* monoclinic Y5Si3O12N in P2_1/m: ML-r2SCAN predicted bandgap energy 4.20 eV